Estimates, from a fitted model

# ML-estimated energy of formation [eV per atom]; ML-estimated Debye temperature Θ_D [K]; ML-estimated modulus of compression [GPa]
Ir0.73Ru0.27 is -0.02, 440, 336
Ir5O16WY2 is -1.72, 390, 209
Pb3Bi14 is 0.00, 110, 37.8
HO3 is -0.03, 270, 8.3
Nb7.69Ni5.31 is -0.19, 380, 208
CsCa0.92Tm0.08Br3 is -2.32, 150, 17.5
Ga6Pb4O17 is -1.63, 370, 156
OS3 is -0.39, 200, 9.8
Ba2SrSeO6 is -2.48, 380, 111
Ge1.01S0.08Te0.92 is -0.22, 210, 36.1
As2Mn is -0.27, 350, 68
BaCaGe is -0.65, 220, 32.3
Cs6O5Te is -1.55, 140, 20.6
Ag2Sb is 0.01, 190, 73
BRh is -0.43, 520, 264
Mn2Ru is -0.10, 420, 166
Fe14O32Sr11 is -2.37, 440, 126
Ir0.67Se0.1S1.9 is -0.47, 370, 125
CaH12O10S is -1.36, 370, 26.0
AsSTl is -0.23, 140, 22.5
O4RuTe is -1.13, 350, 77
AlCo2 is -0.32, 470, 166
NaNiC2S5H2F is -0.49, 260, 19.4
ClOP (space group I-42d, #122) is -1.24, 190, 9.2